Surrogate-model predictions for real and hypothetical materials (not simulated directly).

crystal; space group; functional; spectral extent of optical hyperbolicity [eV]
orthorhombic Zr4Pt; Pbam, No. 55; ML-r2SCAN; 0.000
trigonal La2Pd3PtIn2; P3m1, No. 156; ML-r2SCAN; 0.000
orthorhombic Bi2GaS4; Pbam, No. 55; ML-r2SCAN; 0.004
tetragonal SrAgZn2Ga; P4/mmm, No. 123; ML-r2SCAN; 0.000
orthorhombic MgAg5Ga7; Imm2, No. 44; ML-r2SCAN; 0.000
Ag3Au2Li; Cmmm; ML-r2SCAN; 0.000
tetragonal LaPdGe; P4/nmm, No. 129; ML-r2SCAN; 0.000
monoclinic Au8Ga2Si; C2/m, No. 12; ML-r2SCAN; 0.000
monoclinic Mg8Ga2Ge; C2/m, No. 12; ML-r2SCAN; 0.000
tetragonal Sr2Zn2SiMo4C2; P4/nmm, No. 129; ML-r2SCAN; 0.000
monoclinic Ir8Ag2P; C2/m, No. 12; ML-r2SCAN; 0.000
La4Cu7Ni8Rh3; Immm; ML-r2SCAN; 0.000